Machine-learning estimates, not calculations

crystal & method & remark & W$_{sep}$ [J/m2] \\
\hline
cubic Fe(111)/trigonal La$_2$O$_3$(0001) & ML-r²SCAN+rVV10 & this method failed a lab check: work of separation & 1.96 \\
Zn(0001)/Sr$_2$TiO$_4$(001) (K2NiF4 type) stack & ML-r²SCAN+rVV10 & this method failed a lab check: a work of adhesion's change between two substrates & 0.8 \\